Output of a DFT surrogate for possibly hypothetical materials:

ML-DFT-r2SCAN predicts that CaGe2P2 (space group P42mc) has an ε_∞ of 11.2.
an ML model of a dielectric-dependent hybrid + spin-orbit coupling gives a NaTa₀.₂₅Sb₀.₇₅O₃/SrHf₀.₂₅Sn₀.₇₅O₃ heterostructure (substrate: KTaO₃(001)) (remark: this method failed a lab check) a CBO (SrHf₀.₂₅Sn₀.₇₅O₃ relative to NaTa₀.₂₅Sb₀.₇₅O₃) of 1.76 eV.
ML-HSE06 + spin-orbit coupling gives an AlGaSb (Al fraction 0.5)/Hg₀.₁₈₇₅Zn₀.₈₁₂₅Se₀.₂₅Te₀.₇₅ heterostructure (substrate: GaSb(001)) (remark: this method failed a lab check) a VBO (Al₀.₅Ga₀.₅Sb relative to Hg₀.₁₈₇₅Zn₀.₈₁₂₅Se₀.₂₅Te₀.₇₅) of 0.48 eV.
ML-r2SCAN+rVV10 predicts that Al(111) deposited on Ti₂N(110) (remark: this method failed a lab check) has a reversible work per unit area to separate the interface into two free surfaces of 2.97 J/m2.